Rough figures, taken from calculations and perturbed at random

* β-Ga2O3, complex of Ti at a Ga site and a vacant O site: approximate HSE06 transition level above valence band (+1/0) 3.42 eV
* rock-salt TiC, Au_Ti–V_Ti complex: approximate r2SCAN (remark: The search reached its limit of time before it had tried every likely hop, so a lower path is likelier than usual; The C atoms round a vacancy of Ti can bond to each other in many ways, of which a search meets only some) hopping barrier for long-range diffusion (in all three dimensions) 6.14 eV
* zinc-blende GaAs, boron in place of one gallium atom next to an arsenic vacancy: approximate HSE06 (remark: the host may rearrange around B_Ga–v_As(-1); B_Ga–v_As can rearrange into a lower defect) energy of the +1/-1 transition above the valence band top 1.02 eV
* 4H-SiC, substitutional vanadium on the Si site complexed with substitutional F on the C site: approximate HSE binding energy E_b for (F(C)–vanadium(Si)) (q = -1) formed from F(C) (q = 0) + vanadium(Si) (q = -1) (isolated defects minus complex) 1.84 eV
* α-Al2O3 (R-3c), Ge replacing an Al atom paired with Ti replacing an Al atom: approximate HSE06 stabilization energy of the pair in Ge_Al(+1) + Ti_Al(+1) → Ge_Al–Ti_Al(+2) -0.45 eV
* diamond cubic Si (Fd-3m), In on Si's site next to In on Si's site: approximate HSE06 transition level below conduction band (0/-1) 0.04 eV
* wurtzite GaN, Mg-on-Ga substitution next to H at an interstitial site: approximate HSE06 binding energy of the complex formed via Mg_Ga(-1) + H_i(+1) → Mg_Ga–H_i(0) 1.33 eV
* hexagonal La2O3 (P-3m1), Al on La's site next to a vacancy of O: approximate HSE06 transition level above valence band (0/-1) 5.15 eV
* α-quartz SiO2, C on O's site next to interstitial K: approximate HSE06 (remark: C_O–K_i(+3) may not be converged; the host may rearrange around C_O–K_i(+3)) association energy for C_O(+2) + K_i(+1) → C_O–K_i(+3) -1.51 eV
* sinoite (Si2N2O), vacancy of O next to a vacancy of Si: approximate HSE06 (remark: v_O–v_Si(-3) may not be converged; v_Si(-3) may not be converged; v_Si can rearrange into a lower defect) pair binding energy (v_O(0) + v_Si(-3) → v_O–v_Si(-3)) 2.36 eV
* HfZrO4 (Pc), +1 state of interstitial Li, ordered ferroelectric: approximate r2SCAN migration barrier (along [1 0 0]) 1.78 eV
* CoSi2 (Fm-3m), Mg on Co moving with a neighbouring V_Co, fluorite-type: approximate r2SCAN kinetic barrier to long-range diffusion (in all three dimensions) 3.34 eV
* baddeleyite-type HfO2, Mg_Hf-Cu_i pair: approximate HSE06 ε(+2/+1) referenced to the valence band edge 1.14 eV
* bixbyite In2O3 (Ia-3), substitutional Hf on the In site adjacent to Ti at a site normally held by In: approximate HSE06 binding energy (attraction positive) for Hf_In(+1) + Ti_In(+1) → Hf_In–Ti_In(+2) -0.43 eV
* quartz-type GeO2, complex of an Y_Ge substitution and an O vacancy: approximate HSE06 (remark: a lower state of Y_Ge–v_O(+2) may be missing) transition level above valence band (+2/+1) 0.72 eV
* LiTaO3, F_O + V_O complex carrying total charge +1, rhombohedral: approximate r2SCAN migration barrier (at least along [1 2 -1]) 2.26 eV